# Learned estimates of DFT results for possibly hypothetical materials (not calculations)

compound & theory & remark & change in threshold voltage [V] \\
\hline
a-SiO$_{2}$/a-HfO$_{2}$ heterostructure with a ternary oxide interlayer of 50 cation% Gd and 50 cation% Th & ML-r²SCAN & a learned potential made the glass; this method failed a lab check; the HfO2 is largely crystalline & -0.40 \\
a-SiO$_{2}$/a-HfO$_{2}$ heterostructure with a ternary oxide interlayer of 75 cation% Al and 25 cation% Sc & ML-r²SCAN & a learned potential made the glass; this method failed a lab check; the HfO2 is largely crystalline & 0.07 \\
a-SiO$_{2}$/a-HfO$_{2}$ heterostructure with a ternary oxide interlayer of 75 cation% Ho and 25 cation% Zr & ML-r²SCAN & a learned potential made the glass; this method failed a lab check; the HfO2 is largely crystalline & -0.28 \\
amorphous SiO$_{2}$/HfO$_{2}$ stack with a layer of cesium oxide at a cation areal density of 3.6×10¹⁴ cm⁻² & ML-r²SCAN & a learned potential made the glass; this method failed a lab check; the HfO2 is largely crystalline & -2.19 \\